## tetragonal Au6Ni6Zn27Ta10Ba5 (space group I41/amd, No. 141)
ML-r2SCAN results
rms electron group velocity at EF: 2.74 ×10⁵ m/s

## LaLuO3 (100) (Pnma)/SrTiO3 (110) (Pm-3m) interface, coincidence cell 2
ML-r2SCAN+rVV10 results
dipole-induced potential shift at the interface: -0.57 eV

## monoclinic HfGaLuO5 (space group P2/m, No. 10)
ML-r2SCAN+SOC results
linear-in-k valence-band spin-splitting parameter: 0.0000 eV Å

## rhombohedral NbTiMo2O6 (space group R3, No. 146)
ML-r2SCAN+U results
speed of sound (transverse waves): 3.37 km/s

## tetragonal GaRh2Mg (space group P4/mmm, No. 123)
ML-r2SCAN results
rms electron group velocity at EF: 8.0 ×10⁵ m/s

## tetragonal Rh4NiSc5 (space group P4/mmm, No. 123)
ML-r2SCAN results
energy width ΔE of the hyperbolic window: 0.000 eV

## rhombohedral Zn4KAs3 (space group R-3m, No. 166)
ML-r2SCAN+SOC results
linear-in-k valence-band spin-splitting parameter: 0.0000 eV Å

## monoclinic IrLa4Se2S (space group P2/m, No. 10)
ML-r2SCAN+rVV10 results
13 component of the elastic stiffness tensor in Voigt notation: 53 GPa

## La2Al3As (space group Cm)
ML-r2SCAN results
interband contribution to ε2 at 0.5 eV: 43.8

## rhombohedral Pb4HgS8 (space group R-3m, No. 166)
ML-HSE06 results
estimated Eg^SOC: 0.02 eV

## hexagonal Sc3Zn3GaGeIr (space group P-62m, No. 189)
ML-r2SCAN results
universal elastic anisotropy index: 0.42

## ScAl2Fe3 (space group P4/mmm)
ML-r2SCAN results
66 component of the elastic stiffness tensor in Voigt notation: 72.5 GPa

## orthorhombic calcium orthostannate (Ca2SnO4) (space group Cmce, No. 64), (001) face, from the bulk band edges
ML-HSE06 results
electron affinity χ: 2.26 eV

## Sr3Ni4Zn2 (space group C2/m)
ML-r2SCAN results
Poisson's ratio (μ): 0.307

## orthorhombic AsAu10Sn (space group Pmmm, No. 47)
ML-r2SCAN results
ρλ along the worst axis: 18.8 ×10⁻¹⁶ Ω m²

## orthorhombic GaAuSiO5 (space group Pnma, No. 62), N substituting for O, growth conditions giving the lowest defect formation energy
ML-r2SCAN with HSE06 band edges results
remark: further charges may be stable
formation energy in the 0 charge state with the Fermi level at the valence band maximum: 3.95 eV

## orthorhombic Hf2Ca3O7 (space group Ccce, No. 68)
ML-r2SCAN shifted to the HSE06 gap results
long-wavelength refractive index: 1.90

## C12H9ClN2O2Ru (space group P-1)
ML-r2SCAN+rVV10 results
cohesive energy: 5.27 eV per atom

## AgZn2GaS4 (space group Pmn21)
ML-r2SCAN results
maximum squared thickness-shear coupling factor: 1.1 %

## orthorhombic ZrNd2O5 (space group Pnma, No. 62)
ML-r2SCAN results
average longitudinal optical (LO) phonon energy: 67.6 meV

## cubic PdIrHfAg (space group F-43m, No. 216)
ML-r2SCAN results
dip reflectivity R_dip: 40.7 %

## LuRuZnS2 (space group P3m1)
ML-r2SCAN results
cell volume per atom: 18.7 A^3/atom

## monoclinic C2H5Br9O (space group P21/c, No. 14)
ML-r2SCAN+rVV10 results
cohesive energy: 2.78 eV per atom

## rhombohedral GaScNa2Br6 (space group R3, No. 146), T = 300 K
ML-r2SCAN+rVV10 results
frequency ω at which the normalized cumulative κL reaches 50%: 24.6 cm⁻¹

## monoclinic PaNaK2Te4 (space group P2/m, No. 10)
ML-r2SCAN+rVV10 results
energy of zero-point lattice vibrations: 18.7 meV/atom

## orthorhombic VBiCa2O6 (space group Cmc21, No. 36), T = 300 K
ML-r2SCAN+U results
median lifetime of heat-carrying phonons: 5.1 ps

## hexagonal Bi9Rh2Ba (space group P6/mmm, No. 191)
ML-r2SCAN results
interband contribution to ε2 at 1.25 eV: 40.4

## triclinic Ba2As6O11 (space group P1, No. 1)
ML-r2SCAN results
max. longitudinal piezo voltage constant g: 134 mV m/N

## BiAlO3 (space group P21/c)
ML-r2SCAN results
maximum phonon frequency: 863 cm⁻¹

## rhombohedral SnEu2ZnO6 (space group R3, No. 146)
ML-r2SCAN+U results
Poisson's ratio (μ): 0.331

## tetragonal Si5Al3 (space group P4/mmm, No. 123)
ML-r2SCAN results
12 component of the elastic stiffness tensor in Voigt notation: 67 GPa

## monoclinic FeCaSrF7 (space group P2/c, No. 13)
ML-r2SCAN+U results
separation of the two highest valence bands in the VBM spin channel: 0.001 eV